Surrogate-model predictions

According to ML-estimated r2SCAN+rVV10, the hexagonal MoN(10-10)/tetragonal AgAlS₂(101) interface (remark: this method failed a lab check: work of separation) has a work of separation per unit area of 1.48 J m-2.
According to ML-estimated r2SCAN+rVV10, the monoclinic XeF₃(10-1)/rhombohedral BiI₃(01-12) interface has a work of separation per unit area of 0.25 J m-2.